# Output of a DFT surrogate for possibly hypothetical materials (not first-principles results)

Task: estimate the ML-r2SCAN with HSE06 band edges result for a Hf₃Si₂ contact on 4H-SiC(0001̄) (remark: this method failed a lab check).
Answer: barrier height Φ_Bn 1.09 eV

Task: estimate the ML-r2SCAN with hybrid band edges result for a-Ti₀.₈In₀.₂O₁.₆₃N₀.₁₈ on GaN (remark: a learned potential made the glass; this method failed a lab check).
Answer: conduction-edge offset (Ti₀.₈In₀.₂O₁.₆₃N₀.₁₈ relative to GaN) 0.34 eV

Q: What does ML-HSEsol give for MgSiAsP (I2₁2₁2₁)?
A: The predicted band gap E_g is 1.83 eV.

Task: estimate the ML-r2SCAN result for Li₅TiN₃ (Imm2).
Answer: optical dielectric constant calculated with r2SCAN 5.10

Task: estimate the ML-r2SCAN result for a ReTa electrode on a-SiO₂ (remark: a learned potential made the glass; this method failed a lab check).
Answer: effective work function (EWF) 4.05 eV

Task: estimate the ML-HSEsol result for SrZn₅Sb₄P₆ (Cmc2₁).
Answer: ε(0) 18.8

Q: What does ML-r2SCAN give for HfMnRuIr (F4̄3m)?
A: The plasma energy ħω_p is 3.92 eV.

Task: estimate the ML-r2SCAN+rVV10 result for melt-quenched amorphous tantalum bismuth titanium oxide (Bi/(Ta+Bi+Ti) = 0.27, Ti/(Ta+Bi+Ti) = 0.13) (remark: a learned potential made the glass).
Answer: formation energy E_f -2.72 eV per atom

Q: What does ML-r2SCAN+rVV10 give for CsBe₂Br₅ (C2)?
A: The predicted band gap E_g is 5.55 eV.

Task: estimate the ML-HSE06 result for Te vacancy in Ag2Al2Te3S (C2) (remark: further charges may be stable).
Answer: (0/−) charge transition level above the VBM 1.37 eV

Task: estimate the ML-r2SCAN result for a dilute solid solution of gallium in platinum (Pt).
Answer: ΔH_sol (elemental solute reference) -1.84 eV

Q: What does ML-r2SCANh give for LiMg₂Be₅N₅ (P2₁2₁2₁)?
A: The ε(0) is 11.8.